Estimated by a model fitted to DFT

Crystal	Theory	Remark	Work of separation [J/m²]
orthorhombic PtGe2(101)/cubic Sc3InN(100)	ML-estimated r2SCAN+rVV10	-	3.15
Fd-3m YRh2(110) on Cmcm YGe(010)	ML-estimated r2SCAN+rVV10	-	3.25
Pnnm CrB4(100) on P63/mmc NiAs(10-10)	ML-estimated r2SCAN+rVV10	-	2.93
hexagonal Zn(0001)/orthorhombic BaPd(010)	ML-estimated r2SCAN+rVV10	-	1.25
tetragonal W2B(101)/cubic HoTl(110)	ML-estimated r2SCAN+rVV10	-	3.51
tetragonal InBi(001)/tetragonal MgSb2O6(001)	ML-estimated r2SCAN+rVV10	this method failed a lab check: work of separation	1.28
rhombohedral Bi3Se4(0001)/orthorhombic NiGe(001)	ML-estimated r2SCAN+rVV10	-	1.23
tetragonal PbF4(001)/cubic NiO(100)	ML-estimated r2SCAN+rVV10	-	1.52
P41212 Ti5Si4(100) on P63/mmc Dy(10-11)	ML-estimated r2SCAN+rVV10	-	2.92
hexagonal Mg(10-10)/orthorhombic Bi2SiO5(110)	ML-estimated r2SCAN+rVV10	this method failed a lab check: work of separation	1.92
orthorhombic CoB(110)/tetragonal Ta2B(001)	ML-estimated r2SCAN+rVV10	-	5.94
cubic Co2MnGe(100)/cubic LaRh2(111)	ML-estimated r2SCAN+rVV10	-	3.23
monoclinic CuAl(11-2)/tetragonal CdZnTe2(112) [zincblende (110)]	ML-estimated r2SCAN+rVV10	this method failed a lab check: work of separation	1
Pm-3m LaAlO3(110) on Fm-3m KF(100)	ML-estimated r2SCAN+rVV10	-	0.51
trigonal ZrTe2(0001)/orthorhombic BiF3(101)	ML-estimated r2SCAN+rVV10	this method failed a lab check: work of separation	0.21
Pnma SrNbO3(100) on Fm-3m Cu(110)	ML-estimated r2SCAN+rVV10	-	1.85
tetragonal NbPd3(101)/orthorhombic Sn2S3(001)	ML-estimated r2SCAN+rVV10	this method failed a lab check: work of separation	3.27
cubic ScPt3(100)/cubic SrTl(110)	ML-estimated r2SCAN+rVV10	-	2.88
orthorhombic Co2Si(101)/orthorhombic Nb2B3(010)	ML-estimated r2SCAN+rVV10	-	4.98
hexagonal Ti2AlN(0001)/trigonal SrGeTeO6(11-20)	ML-estimated r2SCAN+rVV10	this method failed a lab check: work of separation	5.49
cubic ScRh3(100)/cubic ZrO2(110)	ML-estimated r2SCAN+rVV10	this method failed a lab check: work of separation	1.82
I4/mcm CuAl2(101) on P63/mmc Sr(0001)	ML-estimated r2SCAN+rVV10	-	1.77
Pm-3m BaNbO3(100) on Fm-3m ThP(100)	ML-estimated r2SCAN+rVV10	-	2.36
P63/mmc Ti3SiC2(10-12) on Pm-3m Ti3AlC(100)	ML-estimated r2SCAN+rVV10	-	3.83